ML estimates (not simulated directly)

When c-BN(110) covered by Ta2Si is calculated with ML-r2SCAN with HSE06 band edges (remark: this method failed a lab check), the electron barrier is 3.06 eV.
When the neutral tin vacancy in Sc3RhSn3 (Pnma, orthorhombic) (μ_Sn at the Sn-rich limit) is calculated with ML-r²SCAN, the defect formation energy is 1.74 eV.
When Cr2RuPt2Rh7 (R3, rhombohedral) is calculated with ML-r²SCAN, the energy of formation is -0.10 eV per atom.
When Zr4Fe5Si3Ge2 (Pmma) is calculated with ML-r²SCAN, the plasma frequency is 1.82 eV.
When SrScTaSnO8 (Cm, monoclinic) is calculated with ML-r²SCAN, the mean electron mass is 1.65 electron masses.
We ran ML-r2SCAN+rVV10 on CuAu(101) bonded to calcium hexaboride-structured LaB6(111) (remark: this method failed a lab check) and found that its work of separation is 1.77 J/m².
We ran ML-r²SCAN on Ba10Sr10Zn7In7(211) (I4/mmm, tetragonal) and found that its surface energy is 0.51 J/m².
We ran ML-r2SCAN+rVV10 on Li(100) (Im-3m) on a NbRuSb(110) (F-43m) substrate (remark: this method failed a lab check) and found that its work of separation is 1.90 J/m².
We ran ML-HSE on RbAlH4(101) (I41/a, tetragonal) (from the bulk band edges) and found that its ionization potential is 6.64 eV.
When glassy zirconium tantalum barium oxide (Ta/(Zr+Ta+Ba) = 0.38, Ba/(Zr+Ta+Ba) = 0.07) is calculated with ML-r2SCAN+rVV10 (remark: a learned potential made the glass), the density is 6.51 g/cm³.
When Ga2AsP(100) (P-4m2) [zincblende (110)] on a Ta3AlC2(0001) (P63/mmc) substrate, coincidence cell 2 is calculated with ML-r2SCAN+rVV10 (remark: this method failed a lab check), the work of separation is 3.21 J/m².
We ran ML-r²SCAN on Y3InC3 (Pnma, orthorhombic) and found that its shear modulus is 52 GPa.
When NaYUS4 (Imma, orthorhombic) is calculated with ML-HSE, the predicted band gap is 2.50 eV.
We ran ML-r2SCAN+rVV10 on Ni2AsS4 (P21/m, monoclinic) and found that its energy of formation is -0.30 eV per atom.
When Cs3La6Th3Bi2Sb8Te10 (P4mm, tetragonal) is calculated with ML-r²SCAN, the energy of formation is -1.34 eV per atom.
We ran ML-r²SCAN on glassy silicon barium magnesium strontium oxide (Ba/(Si+Ba+Mg+Sr) = 0.31, Mg/(Si+Ba+Mg+Sr) = 0.09, Sr/(Si+Ba+Mg+Sr) = 0.07) (remark: a learned potential made the glass) and found that its formation energy is -3.09 eV/atom.
When the interface of InAs with Si1−xGex (x = 0.3125) on InP0.9375Sb0.0625(110) is calculated with ML-HSE06 with spin–orbit coupling (remark: this method failed a lab check), the hole barrier from the first layer into the second is -0.08 eV.
When diamond(001) covered by V2AlC is calculated with ML-r2SCAN with HSE06 band edges (remark: this method failed a lab check), the electron barrier is 3.90 eV.
When the interface of β-La1.25In0.5Sc0.25O3 with β-AlInxGa1−xO3 (x = 0.25) on β-Ga2O3(001) is calculated with an ML model of a dielectric-dependent hybrid with spin–orbit coupling (remark: this method failed a lab check), the electron barrier from the first layer into the second is -1.12 eV.
When Ca2PbTiO6 (P21/c, monoclinic) is calculated with ML-r²SCAN, the electronic permittivity by r2SCAN is 5.24.
We ran ML-r2SCAN+rVV10 on glassy Te-Ge-Sb (20 at.% Ge and 8 at.% Sb, balance Te) (remark: a learned potential made the glass) and found that its formation energy is 0.06 eV/atom.
We ran ML-r2SCAN, quasi-harmonic to first order on Y13Be3Te3C4 (P-3m1, trigonal) and found that its mean linear thermal expansion at 300 K by r2SCAN is 9.6 10⁻⁶/K.
When single-layer SnS on a NbSe2 electrode is calculated with ML-r2SCAN+rVV10, the unrelaxed work of separation is 0.40 J/m².
We ran ML-r2SCAN+rVV10 on Fm-3m TaC(100) on R3m BaTiO3(11-20) (remark: this method failed a lab check) and found that its work of separation is 1.37 J/m².
When glassy silicon phosphorus zirconium oxide (P/(Si+P+Zr) = 0.33, Zr/(Si+P+Zr) = 0.18) is calculated with ML-r2SCAN+rVV10 (remark: a learned potential made the glass), the formation energy is -2.87 eV/atom.
We ran ML-r2SCAN+U on Ba2Co(OH)6 (P4mm, tetragonal) (remark: without LO-TO splitting) and found that its top optical phonon is 3775 cm⁻¹.
When glassy As-Te-Ni (32 at.% Te and 10 at.% Ni, balance As) is calculated with ML-r2SCAN+rVV10 (remark: a learned potential made the glass), the Young's modulus is 26.4 GPa.
We ran ML-HSE06 with spin–orbit coupling on the interface of HgxMg1−xSe (x = 0.625) with ZnTe on CdTe(110) (remark: this method failed a lab check) and found that its hole barrier from the first layer into the second is -0.47 eV.
When Gd3Pb (Pm-3m, cubic) is calculated with ML-r²SCAN, the plasma frequency is 2.52 eV.
When C(0001) (P63/mmc) on a Pd4Se(100) (P-421c) substrate is calculated with ML-r2SCAN+rVV10 (remark: this method failed a lab check), the work of separation is 0.83 J/m².
When a ReCa electrode on a-ZrO2 is calculated with ML-r²SCAN (remark: a learned potential made the glass; this method failed a lab check), the effective work function is 3.54 eV.
We ran ML-r2SCAN+rVV10 on BaMgMoO5 (P212121, orthorhombic) (at a temperature of 300 K) and found that its isotopically pure lattice thermal conductivity is 1.60 W/(m K).